{"formula": "amorphous Si82Cu18 oxide", "xc": "ML-r2SCAN with HSE06's shift", "remark": "a learned potential made the glass; this method failed a lab check", "predicted Tauc optical gap [eV]": 5.0}
{"formula": "NdCrBO6", "sg": "P21/c", "xc": "ML-r2SCAN meta-GGA", "electron effective mass m* [m₀]": 11}